According to ML-r²SCAN+rVV10 shifted to the HSE06 gap, PbPuBr₆ (No. 12) has a refractive index at 589 nm of 2.25. According to ML-DFT (r2SCAN), In₆SiGe₂Au₂₄ (No. 221) has a minimum Drude plasma frequency over polarization directions of 5.63 eV. At the ML-DFT (r2SCAN) level, Cu₅Au₆Si (No. 71) shows an interband imaginary permittivity ε″ at 1 eV of 26.6. At the ML-DFT (r2SCAN) level, Pd₉Pt₂Zn (No. 123) shows a density of states at the Fermi energy including spin-orbit interaction of 1.37 per eV per atom. According to ML-r²SCAN+rVV10 shifted to the HSE06 gap, Hf₆Ti₆H₁₀C₁₇O₂₁ (No. 15) has a predicted excess of the optical onset over the energy gap of 0.109 eV. According to ML-DFT (r2SCAN), Na₃OAt (No. 221) has a band gap Eg neglecting spin-orbit coupling (r2SCAN) of 2.40 eV. According to ML-DFT (r2SCAN), LiAg₆BiTe₂S₆ (No. 121) (at 300 K) has a heat-capacity-weighted anharmonic phonon linewidth as a percentage of frequency of 7.83. According to ML-r²SCAN+rVV10, Ca₃GaSe (No. 11) has a (ρλ)_max (worst transport axis) of 197 ×10⁻¹⁶ Ω m². At the ML-r²SCAN+rVV10 level, BaZnSnSe4 (I-4) shows a transverse speed of sound of 1.74 km/s. According to ML-DFT (r2SCAN), BaYGe2 (P21/m) has a F_vib(50 K) of 21.8 meV per atom. According to ML-r²SCAN+rVV10, Ca2MnAs2 (I222) has a predicted smallest direct band-gap energy Eg,dir of 1.36 eV. According to ML-r²SCAN with HSE06's shift, glassy Hf₂₄.₃Sn₉O₆₆.₇ (remark: a learned potential made the glass; this method failed a lab check) has a refractive index at 633 nm of 2.074.